Surrogate-model predictions

- monoclinic ZrHfO<sub>4</sub> [Pc, no. 7], Sr<sub>Zr</sub>-Ti<sub>Hf</sub> complex, compositionally ordered alloy: ML-estimated HSE06 pair binding energy (isolated defects minus complex) for Sr<sub>Zr</sub><sup>2-</sup> + Ti<sub>Hf</sub><sup>-</sup> → (Sr<sub>Zr</sub>-Ti<sub>Hf</sub>)<sup>3-</sup> -0.13 eV
- monoclinic ZrO<sub>2</sub> [P2<sub>1</sub>/c, no. 14], F<sub>O</sub>-Sn<sub>Zr</sub> complex: estimated HSE06 pair binding energy (isolated defects minus complex) for F<sub>O</sub><sup>+</sup> + Sn<sub>Zr</sub><sup>2-</sup> → (F<sub>O</sub>-Sn<sub>Zr</sub>)<sup>-</sup> 0.71 eV
- wurtzite GaN [P6<sub>3</sub>mc, no. 186], K<sub>Ga</sub>-Ti<sub>Ga</sub> complex: ML-estimated HSE06 pair binding energy (isolated defects minus complex) for K<sub>Ga</sub><sup>0</sup> + Ti<sub>Ga</sub><sup>+</sup> → (K<sub>Ga</sub>-Ti<sub>Ga</sub>)<sup>+</sup> 0.58 eV
- α-Al<sub>2</sub>O<sub>3</sub>, Ca<sub>Al</sub>-Ni<sub>i</sub> complex: surrogate HSE06 pair binding energy (isolated defects minus complex) for Ca<sub>Al</sub><sup>-</sup> + Ni<sub>i</sub><sup>+</sup> → (Ca<sub>Al</sub>-Ni<sub>i</sub>)<sup>0</sup> 0.7 eV
- diamond cubic Si [Fd-3m], interstitial F next to interstitial Fe: ML-estimated HSE06 pair binding energy (isolated defects minus complex) for p-type limit, E<sub>F</sub> = E<sub>v</sub> -0.18 eV
- diamond (C), In<sub>C</sub>-N<sub>i</sub> complex: ML-estimated HSE06 pair binding energy (isolated defects minus complex) for E<sub>F</sub> = E<sub>v</sub> + E<sub>g</sub>/2 1.65 eV
- monoclinic Ga<sub>2</sub>O<sub>3</sub>, Ta<sub>Ga</sub>-Fe<sub>i</sub> complex: ML-HSE06 pair binding energy (isolated defects minus complex) for Ta<sub>Ga</sub><sup>0</sup> + Fe<sub>i</sub><sup>0</sup> → (Ta<sub>Ga</sub>-Fe<sub>i</sub>)<sup>0</sup> 0.27 eV
- alpha-quartz SiO<sub>2</sub>, Nb<sub>Si</sub>-F<sub>i</sub> complex: estimated HSE06 pair binding energy (isolated defects minus complex) for Nb<sub>Si</sub><sup>+</sup> + F<sub>i</sub><sup>-</sup> → (Nb<sub>Si</sub>-F<sub>i</sub>)<sup>0</sup> 2.06 eV
- alpha-quartz GeO2 [P3121], Li on Ge's site next to interstitial C: ML-HSE06 pair binding energy (isolated defects minus complex) for n-type limit, E<sub>F</sub> = E<sub>c</sub> 1.29 eV
- zinc-blende GaP [F-43m], B on Ga's site next to Cu on Ga's site: ML-HSE06 pair binding energy (isolated defects minus complex) for B<sub>Ga</sub><sup>0</sup> + Cu<sub>Ga</sub><sup>-</sup> → (B<sub>Ga</sub>-Cu<sub>Ga</sub>)<sup>-</sup> 0.12 eV
- 4H-SiC [P63mc], N on C's site next to Nb on C's site: surrogate HSE06 pair binding energy (isolated defects minus complex) for N<sub>C</sub><sup>+</sup> + Nb<sub>C</sub><sup>+</sup> → (N<sub>C</sub>-Nb<sub>C</sub>)<sup>2+</sup> -0.12 eV
- anatase TiO<sub>2</sub> [I4<sub>1</sub>/amd, no. 141], S<sub>O</sub>-Y<sub>Ti</sub> complex: surrogate HSE06 pair binding energy (isolated defects minus complex) for S<sub>O</sub><sup>2+</sup> + Y<sub>Ti</sub><sup>-</sup> → (S<sub>O</sub>-Y<sub>Ti</sub>)<sup>+</sup> 0.26 eV
- wurtzite AlN [P6<sub>3</sub>mc, no. 186], As<sub>N</sub>-Li<sub>i</sub> complex: ML-predicted HSE06 pair binding energy (isolated defects minus complex) for As<sub>N</sub><sup>2+</sup> + Li<sub>i</sub><sup>+</sup> → (As<sub>N</sub>-Li<sub>i</sub>)<sup>3+</sup> -0.61 eV
- tetragonal ZrSiO<sub>4</sub> [I4<sub>1</sub>/amd, no. 141], Mg<sub>Si</sub>-Mn<sub>i</sub> complex: surrogate HSE06 pair binding energy (isolated defects minus complex) for Mg<sub>Si</sub><sup>2-</sup> + Mn<sub>i</sub><sup>0</sup> → (Mg<sub>Si</sub>-Mn<sub>i</sub>)<sup>2-</sup> 0.48 eV
- rutile SnO2 [P42/mnm], interstitial H next to interstitial vanadium (V, which isn't a vacancy): estimated HSE06 pair binding energy (isolated defects minus complex) for H<sub>i</sub><sup>+</sup> + vanadium<sub>i</sub><sup>+</sup> → (H<sub>i</sub>-vanadium<sub>i</sub>)<sup>2+</sup> -0.01 eV
- bixbyite Sc<sub>2</sub>O<sub>3</sub>, Hf<sub>Sc</sub>-Hf<sub>Sc</sub> complex: ML-predicted HSE06 pair binding energy (isolated defects minus complex) for n-type limit, E<sub>F</sub> = E<sub>c</sub> 0.2 eV
- HfSiO4 [I41/amd], Ag on Hf's site next to As on Si's site: surrogate HSE06 pair binding energy (isolated defects minus complex) for neutral defects 5.2 eV
- hexagonal BN, Fe<sub>B</sub>-Si<sub>B</sub> complex: ML-predicted HSE06 pair binding energy (isolated defects minus complex) for neutral defects 1.67 eV
- B1 MgO, Hf<sub>Mg</sub>-Te<sub>O</sub> complex: ML-estimated HSE06 pair binding energy (isolated defects minus complex) for Hf<sub>Mg</sub><sup>2+</sup> + Te<sub>O</sub><sup>+</sup> → (Hf<sub>Mg</sub>-Te<sub>O</sub>)<sup>3+</sup> -0.6 eV
- beta-Si<sub>3</sub>N<sub>4</sub>, Hf<sub>Si</sub>-P<sub>Si</sub> complex: ML-estimated HSE06 pair binding energy (isolated defects minus complex) for Hf<sub>Si</sub><sup>-</sup> + P<sub>Si</sub><sup>-</sup> → (Hf<sub>Si</sub>-P<sub>Si</sub>)<sup>2-</sup> 0.91 eV
- zinc-blende InP [F-43m, no. 216], F<sub>P</sub>-Li<sub>In</sub> complex: ML-predicted HSE06 pair binding energy (isolated defects minus complex) for F<sub>P</sub><sup>2+</sup> + Li<sub>In</sub><sup>2-</sup> → (F<sub>P</sub>-Li<sub>In</sub>)<sup>0</sup> 2.07 eV
- orthorhombic HfO<sub>2</sub> [Pca2<sub>1</sub>, no. 29], F<sub>O</sub>-S<sub>O</sub> complex: ML-estimated HSE06 pair binding energy (isolated defects minus complex) for F<sub>O</sub><sup>+</sup> + S<sub>O</sub><sup>2+</sup> → (F<sub>O</sub>-S<sub>O</sub>)<sup>3+</sup> -0.08 eV
- CuAu-I ordered GaInAs<sub>2</sub> [P-4m2, no. 115], Nb<sub>Ga</sub>-W<sub>Ga</sub> complex, compositionally ordered alloy: estimated HSE06 pair binding energy (isolated defects minus complex) for n-type limit, E<sub>F</sub> = E<sub>c</sub> 0.17 eV
- monoclinic ZnGaInO<sub>4</sub> [P2/m, no. 10], Be<sub>In</sub>-O<sub>i</sub> complex, compositionally ordered alloy: ML-estimated HSE06 pair binding energy (isolated defects minus complex) for Be<sub>In</sub><sup>0</sup> + O<sub>i</sub><sup>0</sup> → (Be<sub>In</sub>-O<sub>i</sub>)<sup>0</sup> 1.34 eV
- hexagonal La<sub>2</sub>O<sub>3</sub> [P-3m1, no. 164], Al<sub>La</sub>-C<sub>La</sub> complex: ML-estimated HSE06 pair binding energy (isolated defects minus complex) for neutral defects 0.62 eV
- rhombohedral LaAlO3 [R-3c], vacancy of La next to interstitial O: estimated HSE06 pair binding energy (isolated defects minus complex) for V<sub>La</sub><sup>-</sup> + O<sub>i</sub><sup>0</sup> → (V<sub>La</sub>-O<sub>i</sub>)<sup>-</sup> 2.42 eV
- zinc-blende AlAs [F-43m, no. 216], In<sub>Al</sub>-F<sub>i</sub> complex: surrogate HSE06 pair binding energy (isolated defects minus complex) for In<sub>Al</sub><sup>0</sup> + F<sub>i</sub><sup>+</sup> → (In<sub>Al</sub>-F<sub>i</sub>)<sup>+</sup> -0.02 eV
- 2H-WS<sub>2</sub> [P6<sub>3</sub>/mmc, no. 194], Ti<sub>W</sub>-Ti<sub>W</sub> complex: estimated HSE06 pair binding energy (isolated defects minus complex) for Ti<sub>W</sub><sup>-</sup> + Ti<sub>W</sub><sup>0</sup> → (Ti<sub>W</sub>-Ti<sub>W</sub>)<sup>-</sup> 0.24 eV
- cubic CaF<sub>2</sub> [Fm-3m, no. 225], Hf<sub>Ca</sub>-Si<sub>Ca</sub> complex: ML-HSE06 pair binding energy (isolated defects minus complex) for Hf<sub>Ca</sub><sup>0</sup> + Si<sub>Ca</sub><sup>2-</sup> → (Hf<sub>Ca</sub>-Si<sub>Ca</sub>)<sup>2-</sup> 1.49 eV
- diamond-cubic Ge [Fd-3m, no. 227], Mn<sub>Ge</sub>-Nb<sub>Ge</sub> complex: surrogate HSE06 pair binding energy (isolated defects minus complex) for Mn<sub>Ge</sub><sup>0</sup> + Nb<sub>Ge</sub><sup>+</sup> → (Mn<sub>Ge</sub>-Nb<sub>Ge</sub>)<sup>+</sup> 0.56 eV
- sinoite (Si<sub>2</sub>N<sub>2</sub>O), Na<sub>Si</sub>-Fe<sub>i</sub> complex: ML-predicted HSE06 pair binding energy (isolated defects minus complex) for E<sub>F</sub> = E<sub>v</sub> + E<sub>g</sub>/2 3.18 eV
- 2H-WSe<sub>2</sub>, C<sub>Se</sub>-Si<sub>W</sub> complex: ML-estimated HSE06 pair binding energy (isolated defects minus complex) for E<sub>F</sub> = E<sub>v</sub> + E<sub>g</sub>/2 0.19 eV